AlAs/Si0.90625Ge0.09375 on Ge(001) by ML-HSE06+SOC (remark: this method failed a lab check) -> VBM of AlAs relative to Si0.90625Ge0.09375 -0.55 eV